# Values estimated by a neural network for known or invented materials (not simulated directly)

ML-r²SCAN gives an amorphous SiO2–HfO2 dielectric stack incorporating a layer of Bi–B–O with cation fractions of 75% Bi and 25% B (remark: a learned potential made the glass; this method failed a lab check; the HfO2 is largely crystalline) a threshold voltage shift of -0.702 V.

ML-r²SCAN gives the (201) Ga1 N3 U6 surface (P21/m, no. 11) a vacuum work function of 3.24 eV.

ML-r²SCAN gives the (001) Cu1 O7 Sr1 V2 surface (Pnma, no. 62) (from the bulk band edges) a VBM depth below vacuum of 6.62 eV.

ML-r²SCAN gives Al1 As2 Cu1 Na2 (Ibam, no. 72) a predicted band gap Eg of 1.01 eV.